ML-r2SCAN meta-GGA predicts that YHf5Si5O20(PO4) (C222) has a hole DOS mass mdh of 5 m_e.
ML-r2SCAN meta-GGA gives Y2Cd3Ga2 (No. 12) an ε″ (interband, 1.5 eV) of 24.
ML-r2SCAN meta-GGA predicts that Y2Ru5Al (Cmcm) has an ε2 at 633 nm of 31.
ML-r2SCAN+rVV10 predicts that C8H9F8N4AgSb (No. 129) has a Poisson's ratio (μ) of 0.38.